Surrogate-model predictions

Within ML-predicted HSE, the Cl_N-N_i associate in wurtzite AlN (P63mc) is found to have an association energy for Cl_N^•• + N_i′ -> (Cl_N-N_i)^• (energy released on pairing) of 1.76 eV.

The Li_Ga-v_Ga associate in monoclinic Ga2O3 was studied in ML-predicted HSE (remark: shallow levels aren't counted), where its triple acceptor level (-2/-3) above Ev equals 2.31 eV.

Within ML-predicted HSE, the Cl_Si-F_C associate in 4H-SiC is found to have an association energy for Cl_Si^•• + F_C^•• -> (Cl_Si-F_C)^•••• (energy released on pairing) of 0.82 eV.

Interstitial Co next to interstitial Cr in diamond cubic Si (Fd-3m) was studied in ML-estimated HSE, where its association energy for EF at midgap (energy released on pairing) equals 0.06 eV.

Within ML-estimated HSE, Ge on Ga's site next to Mn on Ga's site in wurtzite GaN (P63mc) (remark: shallow levels aren't counted) is found to have a double donor level (+2/+1) above Ev of 0.41 eV.

As migration by the interstitial mechanism in Al2O3 (R-3c) (corundum, charge +3) was studied in ML-predicted HSE, where its migration barrier equals 2.91 eV.

The W_Hf-Li_i associate in monoclinic HfO2 was studied in ML-HSE, where its association energy for W_Hf′ + Li_i′ -> (W_Hf-Li_i)′′ (energy released on pairing) equals 1.1 eV.

Within ML-estimated HSE, Ca on Zr's site next to Mg on Zr's site in HfZrO4 (Pc) (an ordered alloy) (remark: shallow levels aren't counted) is found to have a donor level (+1/0) above Ev of 0.65 eV.

Ga_i migration in β-Si3N4 (1- charge state) was studied in surrogate HSE, where its migration barrier equals 0.19 eV.